Surrogate-model predictions for possibly hypothetical materials (not simulated directly):

With ML-HSE06, we obtain for Li2Ca2Sn2Te5 (P-3m1, no. 164) a predicted band gap of 1.40 eV.
With ML-r²SCAN with HSE06 band edges, we obtain for Sc on Zr's site in ThZrSN2 (P21) (remark: further charges may be stable) a transition level above valence band (0/-1) of 0.14 eV.
With ML-r²SCAN+rVV10 with HSE06 band edges, we obtain for ZnSiN2(010) deposited on GaP(110) a valence offset (film less substrate) of -1.69 eV.
With ML-r²SCAN+rVV10, we obtain for Au(001)/MoN(10−11) (remark: this method failed a lab check) a work of separation of 2.52 J/m².
Calculations on KNbO3/BaSnO3 on La0.5Y0.5Al0.25Sc0.75O3(001) with an ML model of a dielectric-dependent hybrid with spin–orbit coupling (remark: this method failed a lab check) yield a hole barrier from the first layer into the second of 0.56 eV.
With ML-r2SCAN, we obtain for BaCu3Zn (P21/m) a bulk modulus of 51.4 GPa.
Calculations on Zn2SiAs5 (Immm, no. 71) with ML-r2SCAN yield a plasma frequency of 4.79 eV.
Calculations on non-crystalline zinc gallium indium oxide (Zn0.54Ga0.32In0.14O1.23) with ML-r²SCAN+rVV10 (remark: a learned potential made the glass) yield a formation energy of -1.74 eV/atom.
With ML-r2SCAN, we obtain for a dilute La dopant in Rh (P63/mmc, no. 194) a heat of solution from its element of 0.28 eV.
With ML-r²SCAN+rVV10, we obtain for NiAl(110)/MoB2(01−12) (remark: this method failed a lab check) a work of separation of 3.17 J/m².
Calculations on (Be,U)Ox-inserted amorphous SiO2/HfO2 (inserted cations: 75% Be, 25% U) with ML-r2SCAN (remark: a learned potential made the glass; this method failed a lab check; the HfO2 is largely crystalline) yield a threshold shift of 0.041 V.
With ML-r²SCAN+rVV10, we obtain for non-crystalline Si0.47Ta0.45Ge0.08Ox (remark: a learned potential made the glass) a formation energy of -2.89 eV/atom.
Calculations on a neutral H vacancy in LiH7CuN9 (C2/c, no. 15) (H-rich regime) with ML-r²SCAN+rVV10 yield a defect formation energy of 1.26 eV.
With ML-r²SCAN+rVV10, we obtain for AgMg(110) on SiO2(0001) (quartz structure) (remark: this method failed a lab check) a work of separation of 0.22 J/m².
Calculations on the (1-10) surface plane of Ba(PF6)F (P-1, no. 2) with ML-r2SCAN yield a surface energy of 0.20 J/m².
Calculations on the (51-2) surface plane of RbInO2 (C2/m, no. 12) with ML-r2SCAN yield a surface energy of 0.55 J/m².
With ML-HSE06, we obtain for the (31-1) surface of Rb3AlSe3 (C2/m) (from the bulk band edges) an ionization potential of 4.33 eV.
Calculations on the interface of GaAs with GaP on a (001) ZnSe substrate with ML-HSE06 with spin–orbit coupling (remark: this method failed a lab check) yield a hole barrier from the first layer into the second of 0.31 eV.
With ML-r²SCAN+rVV10, we obtain for monolayer ZrSe2 on WSi2(110) a unrelaxed work of separation of 0.95 J/m².
With ML-r²SCAN+rVV10 with HSE06 band edges, we obtain for a ScPt(110) contact to WSe2(0001) (remark: this method failed a lab check) an electron barrier of 0.40 eV.
With ML-HSE06, we obtain for K3Rb2CeF9 (P-3m1, no. 164) a predicted band gap of 4.37 eV.
Calculations on the (011) surface plane of RbU2O6 (Imma, no. 74) with ML-r²SCAN+U yield a surface energy of 0.66 J/m².
Calculations on the (103) surface of Ti6Ir5Au2 (Pmmm) with ML-r2SCAN yield a surface energy of 1.96 J/m².
With ML-HSE06, we obtain for BaZr2O5 (C2, no. 5) a predicted band gap of 4.63 eV.
With ML-r²SCAN with hybrid band edges, we obtain for an InAlAs2 channel with an a-Zn0.9Al0.1O1.05 dielectric (remark: a learned potential made the glass; this method failed a lab check) an electron barrier of -0.45 eV.
With ML-r²SCAN+U, we obtain for Ra2BaMoO6 (C2/m, no. 12) an energy of formation of -2.75 eV per atom.
Calculations on Cs6Y2Th3Cl18F6 (P1, no. 1) (calculated at 300 K) with ML-r2SCAN yield an isotopically pure lattice thermal conductivity of 0.37 W/(m K).
Calculations on Mg(0001)/anatase-structured TiO2(001) with ML-r²SCAN+rVV10 with HSE06 band edges yield an electron barrier of -0.06 eV.
With ML-r2SCAN, we obtain for Ta2Ni3Be (P63/mmc, no. 194) a bulk modulus of 227 GPa.
Calculations on Ba6AgPt3BrO11 (P-1, no. 2) with ML-r²SCAN+rVV10 yield a predicted band gap of 1.62 eV.
With ML-r2SCAN, we obtain for NiPd4Ge (P-3m1, no. 164) an energy of formation of -0.23 eV per atom.
Calculations on amorphous Si82Ge18 oxide with ML-r²SCAN+rVV10 (remark: a learned potential made the glass) yield a density of 2.49 g/cm³.